Machine-learning estimates, not calculations

ML-DFT-HSE06 gives a niobium-for-hafnium substitution neighboring a boron-for-hafnium substitution in baddeleyite-type hafnia (remark: shallow levels aren't counted) a (−2/−1) defect level above the top of the valence band of 4.65 eV.
surrogate DFT-HSE06 predicts that interstitial vanadium neighboring a vacant magnesium site in cubic magnesia (Fm-3m) (remark: shallow levels aren't counted) has a (0/+1) defect level above the top of the valence band of 3.38 eV.
ML-estimated DFT-HSE06 predicts that a gallium divacancy in alpha-gallium(III) nitride (remark: shallow levels aren't counted) has a (0/+1) defect level above the top of the valence band of 0.5 eV.
ML-DFT-HSE06 predicts that F on C's site next to a vacancy of C in 3C-SiC (F-43m) (remark: shallow levels aren't counted) has a (+1/+2) defect level above the top of the valence band of 1.22 eV.
ML-estimated DFT-HSE06 gives C on S's site next to Na on W's site in 2H-WS2 (P63/mmc) (remark: shallow levels aren't counted) a (−1/0) defect level above the top of the valence band of 0.46 eV.
surrogate DFT-HSE06 gives interstitial fluorine neighboring a barium-for-titanium substitution in anatase titania (I4_1/amd) (remark: shallow levels aren't counted) a (−1/0) defect level above the top of the valence band of 1.04 eV.
ML-estimated DFT-HSE06 gives interstitial copper neighboring tellurium at a substitutional site in silicon-I (remark: shallow levels aren't counted) a (0/+1) defect level above the top of the valence band of 1.01 eV.
ML-predicted DFT-HSE06 predicts that a vacant germanium site neighboring a lithium-for-germanium substitution in rutile germania (remark: shallow levels aren't counted) has a (−2/−1) defect level above the top of the valence band of 1.87 eV.
estimated DFT-HSE06 gives a magnesium-for-silicon substitution neighboring a lutetium-for-silicon substitution in orthorhombic disilicon dinitride oxide (Cmc2_1) (remark: shallow levels aren't counted) a (−1/0) defect level above the top of the valence band of 1.71 eV.
surrogate DFT-HSE06 predicts that Te on Ge's site next to interstitial Cu in diamond-cubic Ge (Fd-3m) (remark: shallow levels aren't counted) has a (+1/+3) defect level above the top of the valence band of 0.46 eV.
ML-predicted DFT-HSE06 predicts that F on O's site next to Fe on Y's site in cubic Y2O3 (Ia-3) (remark: shallow levels aren't counted) has a (−1/0) defect level above the top of the valence band of 5.03 eV.
ML-predicted DFT-HSE06 gives a scandium-for-silicon substitution neighboring a magnesium-for-silicon substitution in alpha-quartz silicon dioxide (remark: shallow levels aren't counted) a (−2/−1) defect level above the top of the valence band of 4.02 eV.
ML-estimated DFT-HSE06 predicts that interstitial manganese neighboring interstitial hydrogen in wurtzite aluminum nitride (remark: shallow levels aren't counted) has a (+1/+2) defect level above the top of the valence band of 2.08 eV.
estimated DFT-HSE06 predicts that a tantalum-for-tin substitution neighboring a germanium-for-tin substitution in rutile stannic oxide (remark: shallow levels aren't counted) has a (+1/+2) defect level above the top of the valence band of 0.05 eV.
surrogate DFT-HSE06 predicts that a vacant nitrogen site neighboring an yttrium-for-silicon substitution in beta-silicon nitride (P6_3/m) (remark: shallow levels aren't counted) has a (0/+2) defect level above the top of the valence band of 1.26 eV.
ML-estimated DFT-HSE06 predicts that Zn on Ga's site next to interstitial As in zinc-blende GaAs (F-43m) (remark: shallow levels aren't counted) has a (−1/0) defect level above the top of the valence band of 1.19 eV.
ML-estimated DFT-HSE06 predicts that a titanium-for-calcium substitution neighboring a tin-for-calcium substitution in alpha-calcium fluoride (remark: shallow levels aren't counted) has a (−3/−2) defect level above the top of the valence band of 9.32 eV.
ML-DFT-HSE06 gives an oxygen interstitial neighboring interstitial copper in corundum (aluminum oxide) (remark: shallow levels aren't counted) a (−3/−1) defect level above the top of the valence band of 7.84 eV.
ML-DFT-HSE06 gives a vacant zinc site neighboring a silver-for-zinc substitution in zincite (zinc(II) oxide) (remark: shallow levels aren't counted) a (−1/0) defect level above the top of the valence band of 0.87 eV.
ML-estimated DFT-HSE06 gives an yttrium-for-lanthanum substitution neighboring a chlorine-for-oxygen substitution in A-lanthana (remark: shallow levels aren't counted) a (+1/+3) defect level above the top of the valence band of 0.58 eV.
ML-DFT-HSE06 predicts that an antimony-for-zirconium substitution neighboring a chlorine-for-oxygen substitution in m-zirconium dioxide (remark: shallow levels aren't counted) has a (−2/−1) defect level above the top of the valence band of 5.01 eV.
ML-estimated DFT-HSE06 predicts that interstitial potassium neighboring a vacant aluminum site in zinc-blende aluminum arsenide (remark: shallow levels aren't counted) has a (−2/−1) defect level above the top of the valence band of 0.84 eV.
ML-estimated DFT-HSE06 gives nitrogen at a substitutional site neighboring bismuth at a substitutional site in cubic carbon (Fd-3m) (remark: shallow levels aren't counted) a (+1/+2) defect level above the top of the valence band of 1.7 eV.
surrogate DFT-HSE06 predicts that a tin-for-hafnium substitution neighboring an iron-for-hafnium substitution in hafnon (hafnium orthosilicate) (remark: shallow levels aren't counted) has a (−2/−1) defect level above the top of the valence band of 4.19 eV.